{"formula": "amorphous Al0.39Ba0.3Y0.24Ti0.07Ox", "xc": "ML-r2SCAN+rVV10", "remark": "a learned potential made the glass", "mean coordination of the cations": 5.55}
{"formula": "amorphous La0.53Sr0.47Ox", "xc": "ML-r2SCAN+rVV10", "remark": "a learned potential made the glass", "mean coordination of the cations": 5.64}
{"formula": "amorphous Al0.93Zr0.07Ox", "xc": "ML-r2SCAN+rVV10", "remark": "a learned potential made the glass", "mean coordination of the cations": 4.74}
{"formula": "amorphous SiHfOx (Si:Hf = 89:11)", "xc": "ML-r2SCAN+rVV10", "remark": "a learned potential made the glass", "mean coordination of the cations": 4.13}